{"formula": "rhombohedral BiSb₃Te₆", "sg": "R3m", "case": "temperature: 300 K", "xc": "ML-r²SCAN+rVV10", "κ_lat without phonon-isotope scattering [W m-1 K-1]": 1.26}
{"formula": "monoclinic NaCeAgS₃", "sg": "P2₁/m", "case": "temperature: 300 K", "xc": "ML-r²SCAN", "κ_lat without phonon-isotope scattering [W m-1 K-1]": 1.08}
{"formula": "tetragonal KLiAgPS₄", "sg": "I4̄", "case": "temperature: 300 K", "xc": "ML-r²SCAN", "κ_lat without phonon-isotope scattering [W m-1 K-1]": 0.84}
{"formula": "orthorhombic CaTm₂O₄", "sg": "Cmcm", "xc": "ML-r²SCAN", "lattice contribution to the thermal conductivity at 300 K (directional average, single isotope per element, r2SCAN + BTE) [W m-1 K-1]": 7.1}
{"formula": "monoclinic LiMo₂O₂(S₂O₇)₂", "sg": "P2₁/c", "case": "temperature: 300 K", "xc": "ML-r²SCAN+U", "κ_lat without phonon-isotope scattering [W m-1 K-1]": 0.96}
{"formula": "hexagonal Cs₂KRb₄Na₂As₃", "sg": "P6₃22", "case": "temperature: 300 K", "xc": "ML-r²SCAN", "κ_lat without phonon-isotope scattering [W m-1 K-1]": 0.45}
{"formula": "TbSF", "sg": "P4/nmm", "xc": "ML-r²SCAN", "lattice contribution to the thermal conductivity at 300 K (directional average, single isotope per element, r2SCAN + BTE) [W m-1 K-1]": 5.3}
{"formula": "monoclinic ZnScGaTiO₆", "sg": "P2/m", "case": "temperature: 300", "xc": "ML-r²SCAN", "lattice contribution to the thermal conductivity at 300 K (directional average, single isotope per element, r2SCAN + BTE) [W m-1 K-1]": 4.8}
{"formula": "LaBiTe3", "sg": "Pnma", "case": "at 300 K", "xc": "ML-r²SCAN+rVV10", "κ_lat without phonon-isotope scattering [W m-1 K-1]": 0.95}
{"formula": "PbSe2O5", "sg": "Pbcn", "xc": "ML-r²SCAN", "lattice contribution to the thermal conductivity at 300 K (directional average, single isotope per element, r2SCAN + BTE) [W m-1 K-1]": 0.87}
{"formula": "triclinic BeNbSbO₆", "sg": "P1̄", "case": "temperature: 300 K", "xc": "ML-r²SCAN", "κ_lat without phonon-isotope scattering [W m-1 K-1]": 12.0}
{"formula": "monoclinic barium triselenide (BaSe₃)", "sg": "P2₁/m", "case": "temperature: 300", "xc": "ML-r²SCAN+rVV10", "lattice contribution to the thermal conductivity at 300 K (directional average, single isotope per element, r2SCAN + BTE) [W m-1 K-1]": 0.95}